Cu2HgGeS4 [Pmn2_1], temperature: 300; ML-r2SCAN meta-GGA; direction-averaged phonon thermal conductivity of the isotopically pure crystal at 300 K from the Boltzmann transport equation with r2SCAN: 1.70 W/(m·K)
HfTaN3 [Pcca], at 300 K; ML-r2SCAN meta-GGA; κ_L (isotopically pure): 9.7 W/(m·K)
NaSCN·2H2O [C2/c], at 300 K; ML-r2SCAN meta-GGA; κ_L (isotopically pure): 1.37 W/(m·K)
Hf2Ta3Br2N7 [R-3m], at 300 K; ML-r2SCAN+rVV10; κ_L (isotopically pure): 11.9 W/(m·K)
YHfScS5 [P1], at 300 K; ML-r2SCAN meta-GGA; κ_L (isotopically pure): 3.01 W/(m·K)
Se2MnTiO6 [P2_1/c], at 300 K; ML-r2SCAN+U; κ_L (isotopically pure): 1.98 W/(m·K)
CsSe2 [C2/c], at 300 K; ML-r2SCAN+rVV10; κ_L (isotopically pure): 0.51 W/(m·K)
Li4NbCuSe4 [I-42d], at 300 K; ML-r2SCAN meta-GGA; κ_L (isotopically pure): 2.38 W/(m·K)
BaSrBeAs2 [C2/c], temperature: 300; ML-r2SCAN+rVV10; direction-averaged phonon thermal conductivity of the isotopically pure crystal at 300 K from the Boltzmann transport equation with r2SCAN: 2.36 W/(m·K)
CaTi2SnO6 [I4mm], at 300 K; ML-r2SCAN meta-GGA; κ_L (isotopically pure): 2.93 W/(m·K)
Th7Zr3O20 [P-1], at 300 K; ML-r2SCAN meta-GGA; κ_L (isotopically pure): 5.1 W/(m·K)
AgMo2SbO8 [C2/c], at 300 K; ML-r2SCAN meta-GGA; κ_L (isotopically pure): 1.44 W/(m·K)
MgHgS2 [Cmcm], at 300 K; ML-r2SCAN meta-GGA; κ_L (isotopically pure): 1.83 W/(m·K)
Cs4K2CuSi2S8 [P4_2/mnm], at 300 K; ML-r2SCAN meta-GGA; κ_L (isotopically pure): 0.49 W/(m·K)
YInO3 [Ibca]; ML-r2SCAN meta-GGA; direction-averaged phonon thermal conductivity of the isotopically pure crystal at 300 K from the Boltzmann transport equation with r2SCAN: 9.9 W/(m·K)
Zn3Ag6Sn3S8O4 [Pmn2_1]; ML-r2SCAN meta-GGA; direction-averaged phonon thermal conductivity of the isotopically pure crystal at 300 K from the Boltzmann transport equation with r2SCAN: 0.53 W/(m·K)
BZrSbO6 [P-31c], at 300 K; ML-r2SCAN meta-GGA; κ_L (isotopically pure): 12.5 W/(m·K)
Sr2YOsS6 [P2_1/c], at 300 K; ML-r2SCAN meta-GGA; κ_L (isotopically pure): 1.94 W/(m·K)
BaCrHfO6 [P-1]; ML-r2SCAN meta-GGA; direction-averaged phonon thermal conductivity of the isotopically pure crystal at 300 K from the Boltzmann transport equation with r2SCAN: 1.37 W/(m·K)
Mg3Te2Se [Cc], at 300 K; ML-r2SCAN+rVV10; κ_L (isotopically pure): 9.1 W/(m·K)
K4TlVMo2O12 [P-3], at 300 K; ML-r2SCAN meta-GGA; κ_L (isotopically pure): 0.77 W/(m·K)
Ba5Sr5Ca4Cu6O20 [P-1], at 300 K; ML-r2SCAN meta-GGA; κ_L (isotopically pure): 2.80 W/(m·K)
W6PF17 [C2], at 300 K; ML-r2SCAN+U+rVV10; κ_L (isotopically pure): 1.77 W/(m·K)
Sn(CO3)2 [Pa-3]; ML-r2SCAN meta-GGA; direction-averaged phonon thermal conductivity of the isotopically pure crystal at 300 K from the Boltzmann transport equation with r2SCAN: 1.71 W/(m·K)
C4Li8Cl2CrO2 [C2/c], at 300 K; ML-r2SCAN+rVV10; κ_L (isotopically pure): 2.15 W/(m·K)
BiGeSe3 [Fmm2]; ML-r2SCAN+D4; direction-averaged phonon thermal conductivity of the isotopically pure crystal at 300 K from the Boltzmann transport equation with r2SCAN: 0.90 W/(m·K)
C12H12F12 [P-1]; ML-r2SCAN meta-GGA; direction-averaged phonon thermal conductivity of the isotopically pure crystal at 300 K from the Boltzmann transport equation with r2SCAN: 2.38 W/(m·K)
Ba2CrCu4SiS8 [P1]; ML-r2SCAN meta-GGA; direction-averaged phonon thermal conductivity of the isotopically pure crystal at 300 K from the Boltzmann transport equation with r2SCAN: 0.78 W/(m·K)
Ba2CrTiO6 [P4/n], at 300 K; ML-r2SCAN+U; κ_L (isotopically pure): 5.2 W/(m·K)
ZnCrSnO6 [P4_2nm], at 300 K; ML-r2SCAN+U; κ_L (isotopically pure): 5.4 W/(m·K)
CaCd2ZnS4 [Pc], at 300 K; ML-r2SCAN meta-GGA; κ_L (isotopically pure): 2.85 W/(m·K)
Sr2CaGa2P4 [C2/m], at 300 K; ML-r2SCAN+rVV10; κ_L (isotopically pure): 3.2 W/(m·K)